Surrogate-model predictions for known or invented materials (not first-principles results)

ML-r²SCAN+rVV10 predicts that a (100)-oriented surface of Ga2MgSe4 [No. 58] (from the bulk band edges) has an IP of 6.5 eV.